Estimates, from a fitted model

For each compound: ML-estimated modulus of elasticity [gigapascals]; ML-estimated bulk modulus [gigapascals]; ML-estimated atomic volume [Å³]; ML-estimated enthalpy of formation [eV/atom]
Si4PdC5 is 304, 199, 11.0, -0.17
OMnCo is 151, 143, 11.2, -1.2
Mg0.4Zn0.6Sb is 70, 48.5, 25, -0.21
SrZnGe2O6 is 125, 97, 12.8, -2.3
Ni3In4 is 135, 107, 17.1, -0.22
Ti2ScC is 163, 114, 15.7, -0.59
Ru13Sb126 is 84, 60, 27, -0.10
ZnTiNi2P2 is 196, 151, 13.0, -0.77